Rough figures, taken from calculations and perturbed at random

approximate hybrid DFT (HSE06) predicts that a nearest-neighbor H_{i}–N_{O} pair in cubic In2O3 (remark: N_O–H_i(+6) is lower with its parts further apart; N_O–H_i(+6) may not be converged; the host may rearrange around N_O–H_i(+6); N_O(+5) may not be converged) has an E_bind (energy released on pairing) for N_{O}⁵⁺ + H_{i}⁺ → (N_{O}-H_{i})⁶⁺ of -1.45 eV.